Ba1 F3 K1 (space group #65) was studied in ML-r2SCAN and HSE06, where its total (electronic + ionic) dielectric constant equals 7.8.

Within an ML model of the study of adsorption in HSE06 (starting from r2SCAN's structures), the (100) facet of B4 Mo1 Ti3 W2 (space group #38) is found to have an E_ads of CO (HSE06) of -3.32 eV.

Within ML-r2SCAN meta-GGA, Sc1 Y1 Zr1 (space group #164) is found to have a G of 32.7 GPa.

the KNbO3/PbTiO3 heterojunction on a (001) Ca0.5Pb0.5Zr0.5Ge0.5O3 substrate was studied in an ML model of a dielectric-dependent hybrid + spin-orbit coupling (remark: this method failed a lab check), where its hole barrier from the first layer into the second layer equals -1.02 eV.

Ti2In5 on an InAlP2(001) substrate was studied in ML-r2SCAN meta-GGA, where its specific interface energy γi equals 0.57 J m-2.

The (110) facet of Co3 Ge1 I1 (space group #63) was studied in ML-r2SCAN meta-GGA, where its surface formation energy equals 0.28 J m-2.

Within ML-r2SCAN meta-GGA, Bi2 Se6 W1 (space group #29) is found to have a total (electronic + ionic) dielectric constant of 33.2.

Within ML-r2SCAN+U, Ge1 Mn1 O5 Zn1 (space group #2) is found to have a G of 65 GPa.